A fitted model's guesses.

## HoRuGa3 in Pm-3m
ML-r²SCAN results
room-temperature resistivity: 36.0 μΩ cm

## junction between SrSnO3 and Ca0.5Pb0.5Zr0.5Hf0.5O3, pseudomorphic on SrTiO3(001)
an ML model of a dielectric-dependent hybrid+SOC results
remark: this method failed a lab check
VBO (SrSnO3 relative to Ca0.5Pb0.5Zr0.5Hf0.5O3): -1.88 eV

## Mg28BeH2O30 in C2/m
ML-r2SCAN+D4 results
εs: 9.9

## AlP0.3125Sb0.6875/Al0.9375Ga0.0625As on AlAs0.125Sb0.875(001)
ML-HSE06+SOC results
remark: this method failed a lab check
VBO (AlP0.3125Sb0.6875 relative to Al0.9375Ga0.0625As): 0.27 eV